Estimates for ideal, clean interfaces

F-43m AlP(100) on I-4 Cu2ZnSnSe4(100) was studied in ML-r2SCAN+rVV10, where its work of separation equals 1.82 J m⁻².

Within ML-r2SCAN+rVV10, cubic LuMg(111) on tetragonal BiOF(001) (remark: this method failed a lab check: work of separation) is found to have a work of separation of 1.44 J m⁻².

Within ML-r2SCAN+rVV10, cubic RuSi(110) on cubic Na2Se(110) is found to have a work of separation of 1.13 J m⁻².

tetragonal Ni3P(110) on trigonal SrMg2Bi2(0001) was studied in ML-r2SCAN+rVV10 (remark: this method failed a lab check: work of separation), where its work of separation equals 1.49 J m⁻².

Within ML-r2SCAN+rVV10, defect chalcopyrite ZnAl2Se4(100) on tetragonal ThOS(001) is found to have a work of separation of 0.34 J m⁻².

Pbam Ti9Se2(010) on R-3m LiPb(10-11) was studied in ML-r2SCAN+rVV10, where its work of separation equals 1.45 J m⁻².

Fd-3m ZrW2(100) on Pnma MoGe2(101) was studied in ML-r2SCAN+rVV10, where its work of separation equals 4.61 J m⁻².

cubic KTaO3(100) on cubic ZnS(100) was studied in ML-r2SCAN+rVV10, where its work of separation equals 0.92 J m⁻².

Within ML-r2SCAN+rVV10, Fddd Sc2Te3(001) on F-43m ZnSe(110) is found to have a work of separation of 0.92 J m⁻².

Within ML-r2SCAN+rVV10, Fm-3m LaSe(100) on I4/mmm OsAl2(001) (remark: this method failed a lab check: work of separation) is found to have a work of separation of 1.66 J m⁻².

Within ML-r2SCAN+rVV10, cubic CoAl(110) on monoclinic As2Se3(010) (remark: this method failed a lab check: work of separation) is found to have a work of separation of 1.57 J m⁻².

Within ML-r2SCAN+rVV10, A15 Nb3Au(100) on cubic ScPd3(100) is found to have a work of separation of 4.04 J m⁻².